ML estimates.

With ML-r2SCAN+rVV10 with HSE06 band edges, we obtain for O replacing N (O_N) in monoclinic PtN₂S₂ (C2/m, #12) (remark: further charges may be stable) a (+/0) defect level above the top of the valence band of 0.59 eV. With ML-HSE06, we obtain for Tb on Hg's site in HgRh2Se4 (Fd-3m) (remark: further charges may be stable; 4f levels left out) a (+/0) defect level above the top of the valence band of 0.97 eV. With ML-r2SCAN+rVV10 with HSE06 band edges, we obtain for Gd replacing Mg (Gd_Mg) in trigonal ordered MgTe₀.₅Se₀.₅ (P3m1, #156) (remark: further charges may be stable; 4f levels left out) a (+/0) defect level above the top of the valence band of 2.51 eV. Calculations on S replacing O (S_O) in monoclinic VSbO₅ (Cc, #9) with ML-HSE06 (remark: further charges may be stable) yield a (+/0) defect level above the top of the valence band of 1.87 eV. With ML-DD-RSH-CAM, we obtain for N replacing Te (N_Te) in orthorhombic Cd₃Te₂S (Ama2, #40) (remark: further charges may be stable) a (+/0) defect level above the top of the valence band of 0.04 eV. With ML-r2SCAN+rVV10 with HSE06 band edges, we obtain for Al replacing Zn (Al_Zn) in trigonal ordered Cd₀.₅Zn₀.₅Te (P3m1, #156) (remark: further charges may be stable) a (+/0) defect level above the top of the valence band of 1.69 eV. Calculations on Cl replacing O (Cl_O) in monoclinic SrZn₂(AsO₄)₂ (P2₁/c, #14) with ML-r2SCAN with HSE06 band edges (remark: further charges may be stable) yield a (+/0) defect level above the top of the valence band of 3.30 eV. Calculations on Si replacing Ga (Si_Ga) in triclinic ordered Ga₁.₇₅Al₀.₂₅O₃ (P-1, #2) with ML-HSE06 (remark: further charges may be stable) yield a (+/0) defect level above the top of the valence band of 4.42 eV. With ML-r2SCAN with HSE06 band edges, we obtain for F replacing O (F_O) in orthorhombic MgGa₂O₄ (Imma, #74) (remark: further charges may be stable) a (+/0) defect level above the top of the valence band of 4.48 eV. Calculations on La replacing Sr (La_Sr) in monoclinic Sr₅Ga₆O₁₄ (P2₁/c, #14) with ML-DD-RSH-CAM (remark: further charges may be stable) yield a (+/0) defect level above the top of the valence band of 6.47 eV. Calculations on antisite S on the Hf sublattice (S_Hf) in trigonal HfSn₂S₆ (P-31m, #162) with ML-HSE06 (remark: further charges may be stable) yield a (+/0) defect level above the top of the valence band of 0.52 eV. With ML-HSE06, we obtain for interstitial H (Hᵢ) in cubic HfS₂ (Fd-3m, #227) (remark: further charges may be stable) a (+/0) defect level above the top of the valence band of 1.42 eV. With ML-HSE06, we obtain for Al replacing Zr (Al_Zr) in La₂Zr₂O₇ pyrochlore (remark: further charges may be stable) a (+/0) defect level above the top of the valence band of 1.03 eV. With ML-DD-RSH-CAM, we obtain for a Ho-for-Na substitution in Na2AuSb (sodium gold antimonide) (Cmcm, orthorhombic) (remark: further charges may be stable; 4f levels left out) a (+/0) defect level above the top of the valence band of 0.73 eV. With ML-DD-RSH-CAM, we obtain for interstitial H (Hᵢ) in tetragonal Bi₃O₂S₃ (I4/mmm, #139) (remark: further charges may be stable) a (+/0) defect level above the top of the valence band of 0.79 eV. With ML-r2SCAN with HSE06 band edges, we obtain for P on O's site in LaSbO4 (P21/c) (remark: further charges may be stable) a (+/0) defect level above the top of the valence band of 2.97 eV. Calculations on a F vacancy (V_F) in tetragonal Sr₅Si₂IF (I4/mcm, #140) with ML-r2SCAN with HSE06 band edges (remark: further charges may be stable) yield a (+/0) defect level above the top of the valence band of 0.32 eV. Calculations on La replacing Ba (La_Ba) in cubic BaTe (Fm-3m, #225) with ML-HSE06 (remark: further charges may be stable) yield a (+/0) defect level above the top of the valence band of 2.32 eV. With ML-DD-RSH-CAM, we obtain for interstitial Ra in Ra3ZrF10 (Cmcm) (remark: further charges may be stable) a (+/0) defect level above the top of the valence band of 8.89 eV. With ML-HSE06, we obtain for O on Bi's site in Sr2MgBiSb (Cmc21) (remark: further charges may be stable) a (+/0) defect level above the top of the valence band of 0.85 eV. Calculations on H replacing S (H_S) in cubic BaS (Fm-3m, #225) with ML-HSE06 (remark: further charges may be stable) yield a (+/0) defect level above the top of the valence band of 2.73 eV. With ML-HSE06, we obtain for Sm replacing Ca (Sm_Ca) in rhombohedral CaSnO₃ (R3c, #161) (remark: further charges may be stable; 4f levels left out) a (+/0) defect level above the top of the valence band of 4.09 eV. Calculations on a P vacancy (V_P) in trigonal GaGeP (P3m1, #156) with ML-HSE06 (remark: further charges may be stable) yield a (+/0) defect level above the top of the valence band of 0.30 eV. Calculations on Se replacing Zn (Se_Zn) in tetragonal Zn₂GeO₄ (I-42d, #122) with ML-HSE06 (remark: further charges may be stable) yield a (+/0) defect level above the top of the valence band of 2.25 eV. With ML-r2SCAN with HSE06 band edges, we obtain for Gd replacing Ba (Gd_Ba) in monoclinic Ba₂P₂S₆ (P2₁/c, #14) (remark: further charges may be stable; 4f levels left out) a (+/0) defect level above the top of the valence band of 3.10 eV. Calculations on antisite Te on the Be sublattice (Te_Be) in monoclinic Hg₂BeTe₃ (Cc, #9) with ML-r2SCAN with HSE06 band edges (remark: further charges may be stable) yield a (+/0) defect level above the top of the valence band of 0.34 eV. With ML-HSE06, we obtain for F on O's site in K2Te2O7 (P-1) (remark: further charges may be stable) a (+/0) defect level above the top of the valence band of 2.71 eV. With ML-HSE06, we obtain for Tc replacing O (Tc_O) in monoclinic Ba₃Al₆Si₂O₁₆ (C2, #5) (remark: further charges may be stable) a (+/0) defect level above the top of the valence band of 3.28 eV. Calculations on Nb replacing Hf (Nb_Hf) in orthorhombic SrHfO₃ (Pnma, #62) with ML-r2SCAN with HSE06 band edges (remark: further charges may be stable) yield a (+/0) defect level above the top of the valence band of 4.30 eV. Calculations on Cl replacing S (Cl_S) in tetragonal Bi₂S₃ (I4₁/amd, #141) with ML-HSE06 (remark: further charges may be stable) yield a (+/0) defect level above the top of the valence band of 1.35 eV. Calculations on a Sm-for-Sn substitution in CuAlSnSe4 (copper aluminum tin selenide) (I-4, tetragonal) with ML-HSE06 (remark: further charges may be stable; 4f levels left out) yield a (+/0) defect level above the top of the valence band of 0.12 eV. Calculations on interstitial Te in Zn3BeTe4 (I-42m) with ML-r2SCAN+rVV10 with HSE06 band edges (remark: further charges may be stable) yield a (+/0) defect level above the top of the valence band of 0.33 eV.